# ML estimates (not calculations)

We ran ML-r2SCAN on Ti2CSe [P31m] and found that its resistivity ρ at 300 K is 26.2 micro-ohm cm.
We ran ML-r2SCAN on NdPt2Si2 [I4/mmm] and found that its shear modulus is 60 GPa.